Machine-learning estimates for possibly hypothetical materials (not calculations)

[ML-r2SCAN+U] WTaLaO6 [Pm]: F_vib(600 K) = -59 meV atom⁻¹
[ML-r²SCAN] Ti5ZnSb2 [I4/mcm]: F_vib(600 K) = -135 meV atom⁻¹
[ML-r2SCAN+U] MnTi(MgO3)2 [R-3]: F_vib(600 K) = -12 meV atom⁻¹
[ML-r2SCAN+U+rVV10] Co6SiTeO14 [P21]: F_vib(600 K) = -6 meV atom⁻¹
[ML-r²SCAN] Al10MgS16 [R3m]: F_vib(600 K) = -74 meV atom⁻¹
[ML-r²SCAN] Sc6CaK8GeS16 [P2/m]: F_vib(600 K) = -135 meV atom⁻¹
[ML-r²SCAN] InPd12Y4 [Im-3m]: F_vib(600 K) = -201 meV atom⁻¹
[ML-r2SCAN+rVV10] Dy5Sb4P [I4/m]: F_vib(600 K) = -201 meV atom⁻¹
[ML-r²SCAN] TiGdSmO5 [C2/c]: F_vib(600 K) = -65 meV atom⁻¹
[ML-r²SCAN] Ir2Ag4NaO8 [P-3m1]: F_vib(600 K) = -89 meV atom⁻¹
[ML-r2SCAN+rVV10] Zn4HgTe5 [R3m]: F_vib(600 K) = -222 meV atom⁻¹
[ML-r²SCAN] Ag2SrBaTeSe2 [Cc]: F_vib(600 K) = -247 meV atom⁻¹
[ML-r²SCAN] La2Sr2O5 [C2/m]: F_vib(600 K) = -110 meV atom⁻¹
[ML-r²SCAN] Cr2YSi2 [I4/mmm]: F_vib(600 K) = -100 meV atom⁻¹
[ML-r2SCAN+rVV10] Bi8Te9 [R-3m]: F_vib(600 K) = -270 meV atom⁻¹
[ML-r²SCAN] GaInMgO4 [P1]: F_vib(600 K) = -35 meV atom⁻¹
[ML-r²SCAN] CrNaSe2 [R-3m]: F_vib(600 K) = -152 meV atom⁻¹
[ML-r2SCAN+rVV10] LaMg4Sb3S [I4/mcm]: F_vib(600 K) = -169 meV atom⁻¹
[ML-r²SCAN] TiLa2O5 [P21/c]: F_vib(600 K) = -72 meV atom⁻¹
[ML-r2SCAN+U] Co6BaO11 [P63/mmc]: F_vib(600 K) = -12 meV atom⁻¹
[ML-r²SCAN] RbTaMoO6 [Imma]: F_vib(600 K) = -72 meV atom⁻¹
[ML-r2SCAN+rVV10] Bi6Ba3Te8O4 [P-1]: F_vib(600 K) = -222 meV atom⁻¹
[ML-r2SCAN+rVV10] RbCs5Cl6 [C2/m]: F_vib(600 K) = -267 meV atom⁻¹
[ML-r²SCAN] Sr2Se3O8 [P-1]: F_vib(600 K) = -82 meV atom⁻¹
[ML-r²SCAN] Mo2Fe2Li2Sr4Se2O9 [C2/m]: F_vib(600 K) = -85 meV atom⁻¹
[ML-r²SCAN] Sn2BeCaP4 [I-4]: F_vib(600 K) = -115 meV atom⁻¹
[ML-r2SCAN+rVV10] InAgTeSe [Cc]: F_vib(600 K) = -238 meV atom⁻¹
[ML-r²SCAN] TlH2SbO3 [Pna21]: F_vib(600 K) = -20 meV atom⁻¹
[ML-r2SCAN+rVV10] Cs6Te2S [P-31m]: F_vib(600 K) = -306 meV atom⁻¹
[ML-r²SCAN] Pd6GeBi2 [Immm]: F_vib(600 K) = -222 meV atom⁻¹
[ML-r²SCAN] Sr3Cu4Si4As6P14 [P21]: F_vib(600 K) = -116 meV atom⁻¹
[ML-r²SCAN] CaAg6F8 [R-3]: F_vib(600 K) = -181 meV atom⁻¹